Machine-learning estimates, not calculations

4H-SiC, niobium diffusing interstitially, 4+ charge state
functional: ML-DFT-HSE06
migration barrier: 2.04 eV